These calculated values have been blurred a little, so none is exact

{"formula": "monoclinic HfO2", "case": "Nb on Hf's site next to a vacancy of O", "xc": "approximate HSE06", "location of ε(-1/-2) above the valence band edge [eV]": 4.88}